Neural-network predictions for materials that may not exist.

- a-Ge0.21As0.45Te0.34: ML-r²SCAN+rVV10 (remark: a learned potential made the glass) dens. 5.2 g cm⁻³
- Cd8Te7Se in F-43m, Cd migration by the vacancy mechanism, charge: 2, path: the easiest: ML-HSE06 on a learned potential's paths diffusion energy barrier 1.0 eV
- Ge0.90625Si0.09375/Ge0.96875Si0.03125 on a (001) Si0.75Ge0.25 substrate: ML-HSE06 with spin–orbit coupling (remark: this method failed a lab check) ΔEc (Si0.03125Ge0.96875 relative to Si0.09375Ge0.90625) 0.0 eV
- gadolinium oxychloride in R-3m, temperature: 300: ML-r²SCAN+D4 Tr(κL)/3 of the isotopically pure material at room temperature (BTE, r2SCAN functional) 10 W m-1 K-1